Estimates, from a fitted model

For each compound: ML-estimated band gap [eV]; ML-estimated static dielectric constant; ML-estimated Debye characteristic temperature [kelvin]; ML-estimated atomic volume [Å³]; ML-estimated melting point [kelvin]
Zr₀.₅₄Ti₀.₄₆O₂, 3.63 44 600 11.21 2232
LiIn0.85Ga0.15Te2, 1.78 9 180 31.6 946
Sc₂Ag₄CI₁₄, 2.37 7.3 110 36.4 664
Sn₀.₉Y₀.₁O₂, 4.09 14 520 12.00 2041
NaSnCl₀.₃H₂.₇, 3.51 10 210 16.93 445
AlC₄BrO₁₀, 5.45 4.4 320 15.77 713
Cs₂MgGe₃S₈, 3.16 7.8 210 27.8 964
SnS1.36Se0.64, 1.76 14 210 23.8 948